Surrogate-model predictions

Compound  Method  Remark  Work of separation [J/m²]
P42/mnm MgSb2O6(001) on Pmc21 ScAlN2(010) [wurtzite (10-10)]  ML-predicted r2SCAN+rVV10  -  2.57
Rh (100) [Fm-3m] on top of CaZnF4 (001) [I41/a]  ML-predicted r2SCAN+rVV10  this method failed a lab check: work of separation  0.67
MoGe2 (100) [Pnma] on top of Ni (100) [Fm-3m]  ML-predicted r2SCAN+rVV10  -  3.6
Ce (001)/B-terminated NbB2 (0001) stack  ML-predicted r2SCAN+rVV10  this method has passed no lab check, and failed one on pairs that react  4.51
P63/mmc Cr2AlC(0001) on Fd-3m LiGa(110)  ML-predicted r2SCAN+rVV10  -  3.22
Sn (101) [I41/amd] on top of Co (111) [Fm-3m]  ML-predicted r2SCAN+rVV10  -  2.8
NdCd (110) [Pm-3m] on top of Ir2P (111) [Fm-3m]  ML-predicted r2SCAN+rVV10  -  3.29
F-43m Li2AgSb(110) on R-3m SrZrN2(10-14)  ML-predicted r2SCAN+rVV10  -  0.84
TbHg (100) [Pm-3m] on top of Ta5Si3 (211) [I4/mcm]  ML-predicted r2SCAN+rVV10  -  3.33
Na3P (0001) [P63/mmc] on top of Ge4As2Te7 (0001) [R-3m]  ML-predicted r2SCAN+rVV10  -  0.48
CuAu3 (100) [Pm-3m] on top of Cu2HgGeS4 (001) [I-42m]  ML-predicted r2SCAN+rVV10  this method failed a lab check: work of separation  1.3
Pm-3m VTc(111) on P3121 GeO2(10-10)  ML-predicted r2SCAN+rVV10  this method failed a lab check: work of separation  3.62
Hf2Si (101) [I4/mcm] on top of PbSe (100) [Fm-3m]  ML-predicted r2SCAN+rVV10  this method failed a lab check: work of separation  1.91
Al (110) [Fm-3m] on top of RhTe (10-10) [P63/mmc]  ML-predicted r2SCAN+rVV10  -  1.67
Nb5Si3 (101) [I4/mcm] on top of RbLuO2 (0001) [R-3m]  ML-predicted r2SCAN+rVV10  this method failed a lab check: work of separation  0.46
BaBiO3 (10-1) [C2/m] on top of RuP2 (010) [Pnnm]  ML-predicted r2SCAN+rVV10  -  1.97
Fd-3m YIr2(100) on Pm-3m RuAl(100)  ML-predicted r2SCAN+rVV10  -  4.18
Os (0001) [P63/mmc] on top of BaSnF6 (11-20) [R-3]  ML-predicted r2SCAN+rVV10  this method failed a lab check: work of separation  0.55
ZrB12 (110) [Fm-3m] on top of CdS (110) [F-43m]  ML-predicted r2SCAN+rVV10  this method failed a lab check: work of separation  1.64
Pt2B (0001) [P63/mmc] on top of Ga2Se3 (010) [Cc]  ML-predicted r2SCAN+rVV10  this method failed a lab check: work of separation  1.67
K2PtS2 (011) [Immm] on top of ZrGeTe4 (010) [Cmc21]  ML-predicted r2SCAN+rVV10  -  0.25
Pt2Si3 (10-10) [P63/mmc] on top of AlAs (100) [F-43m]  ML-predicted r2SCAN+rVV10  this method failed a lab check: work of separation  1.34
TiIr3 (100) [Pm-3m] on top of YSi2 (101) [I41/amd]  ML-predicted r2SCAN+rVV10  -  5.12
Be(0001) on Si-ended La2SiO5(010) (X1 oxyorthosilicate structure)  ML-predicted r2SCAN+rVV10  this method failed a lab check: a work of adhesion's change between two substrates  0.77